Hf in P6/mmm, #191, dilute Mo dopant by ML-DFT (r2SCAN) -> solution energy relative to the elemental solute 1.03 eV
Cu in Fm-3m, dilute S solute by ML-DFT (r2SCAN) -> solution energy relative to the elemental solute 0.70 eV
Sn in R$\bar{3}$m, #166, dilute Pd dopant by ML-r2SCAN+rVV10 -> solution energy relative to the elemental solute -0.01 eV
Zr in P6/mmm, dilute Zn solute by ML-DFT (r2SCAN) -> solution energy relative to the elemental solute -0.12 eV